# Surrogate-model predictions (not first-principles results)

ML-r2SCAN run on orthorhombic La₂MgAl₃ (No. 69) finished: free-carrier plasma frequency = 2.64 eV
ML-HSE06, on the structure from r2SCAN+U run on triclinic CoTa₂O₆ (No. 2) finished: ε_inf = 4.55
ML-r2SCAN run on monoclinic Au₈Ga₂Mn (No. 12) finished: enthalpy of formation = -0.12 eV/atom
ML-r2SCAN run on triclinic LaGaPt (No. 1) finished: free-carrier plasma frequency = 2.31 eV
ML-PBEsol run on triclinic RbSr₂VO₅ (No. 2) finished: compression modulus = 48.6 GPa
ML-r2SCAN run on amorphous Fe–Ba–Zn (84 at.% Fe, 10 at.% Ba and 6 at.% Zn) (remark: a learned potential made the glass) finished: energy of formation = 0.19 eV/atom
ML-HSE06 run on amorphous SiMgYTiOx (Si:Mg:Y:Ti = 59:25:9:7) (remark: a learned potential made the glass) finished: estimated electronic band gap taking tail states into account = 4.72 eV
ML-r2SCAN run on tetragonal TiVMnFe (No. 99) finished: free-carrier plasma frequency = 3.90 eV
ML-r2SCAN+D4 run on CsTlP2S6 (Pmmn), neutral S vacancy, S-rich finished: formation energy = 0.80 eV
ML-HSE06 with spin–orbit coupling run on CdₓMg₁₋ₓTe (x = 0.8125)/AlAs₁₋ₓSbₓ (x = 0.75) (substrate: In₀.₂₅Al₀.₇₅Sb(001)) (remark: this method failed a lab check) finished: Ec(AlAs₀.₂₅Sb₀.₇₅) - Ec(Cd₀.₈₁₂₅Mg₀.₁₈₇₅Te) = 0.09 eV
ML-r2SCAN run on BaCa2H6 (I41/a), at 300 K finished: monoisotopic lattice thermal conductivity = 5.7 W m-1 K-1
ML-r2SCAN run on RbPb26Se26F (Cm), (010) surface finished: surface energy per unit area = 0.31 J m⁻²
ML-r2SCAN run on Mn₃Co/zirconia gate stack (remark: a learned potential made the glass) finished: work of adhesion Wad for rigid separation = 2.77 J m⁻²
ML-r2SCAN run on monoclinic V₈GeC₄ (No. 12), neutral Ge vacancy defect, Ge-rich finished: formation energy = 2.76 eV
ML-r2SCAN run on orthorhombic Y₃FeGa₅ (No. 38) finished: free-carrier plasma frequency = 2.01 eV
ML-r2SCAN run on KNaBa7Al12O24Te (R3m), (01-15) surface finished: ionization energy = 3.00 eV